# Properties predicted by machine learning for possibly hypothetical materials (not first-principles results)

NaSrZrSbO6 in No. 216 by ML-DFT (r2SCAN) => incompressibility 170 GPa
Si4Ru3Pt2Au3 in No. 216 by ML-DFT (r2SCAN) => incompressibility 212 GPa